Estimates from a network trained on simulations for real and hypothetical materials (not simulated directly).

| Compound | Theory | Remark | Hole barrier from Nd2O2Se into InP [eV] |
|---|---|---|---|
| P-3m1 Nd2O2Se(01-11) on F-43m InP(100) | ML-r²SCAN+rVV10 with HSE06 band edges | 4f levels left out | -0.8 |